Crystal, Symmetry, Case, Method, Ionization energy [eV]
BaCuScO3, Cmcm, "(011) surface, from the bulk band edges", ML-DFT-HSE06, 4.3